Mg2Ge (111) [Fm-3m] on a Cu3NbS4 (100) [P-43m] substrate
functional: ML-r²SCAN+rVV10
remark: this method failed a lab check
interfacial work of separation: 1.0 J m⁻²

NbO (100) [Pm-3m] on an AlInN2 (100) [Pmc21] [wurtzite (11-20)] substrate
functional: ML-r²SCAN+rVV10
remark: this method failed a lab check
interfacial work of separation: 3.6 J m⁻²

BaTiO3 (010) [Amm2] on a Cu (111) [Fm-3m] substrate, fit 2
functional: ML-r²SCAN+rVV10
remark: this method failed a lab check
interfacial work of separation: 1.2 J m⁻²

HgIn (11-20) [R-3m] on a HfSe2 (0001) [P-3m1] substrate
functional: ML-r²SCAN+rVV10
remark: this method failed a lab check
interfacial work of separation: 0.4 J m⁻²

Co2B (211) [I4/mcm] on a Pd2Si (11-21) [P-62m] substrate
functional: ML-r²SCAN+rVV10
remark: this method failed a lab check
interfacial work of separation: 3.6 J m⁻²

ZnO (10-10) [P63mc] on an InN (10-10) [P63mc] substrate
functional: ML-r²SCAN+rVV10
remark: this method failed a lab check
interfacial work of separation: 1.8 J m⁻²

Fm-3m Ag(111) on I4/mmm Ba3In2O6(001)
functional: ML-r²SCAN+rVV10
remark: this method failed a lab check
interfacial work of separation: 0.7 J m⁻²

Fm-3m Pd(111) on Pnma Sb2Se3(100)
functional: ML-r²SCAN+rVV10
remark: this method failed a lab check
interfacial work of separation: 1.8 J m⁻²

AgAuF4 (100) [I4/mcm] on an Au (100) [Fm-3m] substrate
functional: ML-r²SCAN+rVV10
remark: this method failed a lab check
interfacial work of separation: 1.0 J m⁻²

GaSb (110) [F-43m] on a GaN (110) [F-43m] substrate, fit 2
functional: ML-r²SCAN+rVV10
remark: this method failed a lab check
interfacial work of separation: 1.1 J m⁻²

Ti2AlC (0001) [P63/mmc] on an AlGaAs2 (100) [P-4m2] [zincblende (110)] substrate, fit 2
functional: ML-r²SCAN+rVV10
remark: this method failed a lab check
interfacial work of separation: 3.0 J m⁻²

Ru (0001) [P63/mmc] on a C (100) [Fd-3m] substrate, fit 4
functional: ML-r²SCAN+rVV10
remark: this method failed a lab check
interfacial work of separation: 4.9 J m⁻²

Cr3Si (111) [Pm-3n] on a Lu2O3 (100) [Ia-3] substrate
functional: ML-r²SCAN+rVV10
remark: this method failed a lab check
interfacial work of separation: 2.3 J m⁻²

Zr2Se (100) [Pnnm] on a BaTiO3 (100) [P4mm] substrate
functional: ML-r²SCAN+rVV10
remark: this method failed a lab check
interfacial work of separation: 1.9 J m⁻²

MoO3 (100) [Pnma] on a TaN (11-20) [P-6m2] substrate
functional: ML-r²SCAN+rVV10
remark: this method failed a lab check
interfacial work of separation: 2.9 J m⁻²

P-3m1 PdTe2(0001) on I4/mmm WSi2(101)
functional: ML-r²SCAN+rVV10
remark: this method failed a lab check
interfacial work of separation: 1.4 J m⁻²

ScS (100) [Fm-3m] on a W (111) [Im-3m] substrate
functional: ML-r²SCAN+rVV10
remark: this method failed a lab check
interfacial work of separation: 2.4 J m⁻²

ZrSi (010) [Cmcm] on a Fe (110) [Im-3m] substrate
functional: ML-r²SCAN+rVV10
remark: this method failed a lab check
interfacial work of separation: 3.8 J m⁻²

FeF2 (101) [P42/mnm] on a MgF2 (101) [P42/mnm] substrate
functional: ML-r²SCAN+rVV10
remark: this method failed a lab check
interfacial work of separation: 1.9 J m⁻²

CuScO2 (10-10) [P63/mmc] on a Ca2SiO4 (010) [Pnma] substrate, fit 2
functional: ML-r²SCAN+rVV10
remark: this method failed a lab check
interfacial work of separation: 1.2 J m⁻²

ThSiO4 (100) [I41/amd] on a ScAlCO (10-11) [R-3m] substrate
functional: ML-r²SCAN+rVV10
remark: this method failed a lab check
interfacial work of separation: 1.5 J m⁻²

SrSe (100) [Fm-3m] on a PtSn (10-10) [P63/mmc] substrate
functional: ML-r²SCAN+rVV10
remark: this method failed a lab check
interfacial work of separation: 0.6 J m⁻²

RbCl (100) [Fm-3m] on a Rb2S (110) [Fm-3m] substrate
functional: ML-r²SCAN+rVV10
remark: this method failed a lab check
interfacial work of separation: 0.3 J m⁻²

TiGa3 (112) [I4/mmm] on a Ti5Te4 (110) [I4/m] substrate
functional: ML-r²SCAN+rVV10
remark: this method failed a lab check
interfacial work of separation: 1.2 J m⁻²

Fm-3m MgS(100) on F-43m BeS(110)
functional: ML-r²SCAN+rVV10
remark: this method failed a lab check
interfacial work of separation: 0.3 J m⁻²

P42/mnm IrO2(110) on R-3m CdCN2(11-20)
functional: ML-r²SCAN+rVV10
remark: this method failed a lab check
interfacial work of separation: 1.5 J m⁻²

Pm-3m PrHg(100) on P4/nmm BiOBr(001), fit 2
functional: ML-r²SCAN+rVV10
remark: this method failed a lab check
interfacial work of separation: 1.1 J m⁻²

Bi (0001) [R-3m] on a KNdTe2 (0001) [R-3m] substrate
functional: ML-r²SCAN+rVV10
remark: this method failed a lab check
interfacial work of separation: 0.2 J m⁻²

Ta (110) [Im-3m] on a K (110) [Im-3m] substrate
functional: ML-r²SCAN+rVV10
remark: this method failed a lab check
interfacial work of separation: 1.1 J m⁻²

Hf2Si (001) [I4/mcm] on a Mg3P2 (110) [Ia-3] substrate
functional: ML-r²SCAN+rVV10
remark: this method failed a lab check
interfacial work of separation: 2.3 J m⁻²

SiTe2 (01-11) [P-3m1] on a K2O (111) [Fm-3m] substrate
functional: ML-r²SCAN+rVV10
remark: this method failed a lab check
interfacial work of separation: 0.5 J m⁻²

MnPt (001) [P4/mmm] on a BaTiO3 (100) [P4mm] substrate
functional: ML-r²SCAN+rVV10
remark: this method failed a lab check
interfacial work of separation: 2.5 J m⁻²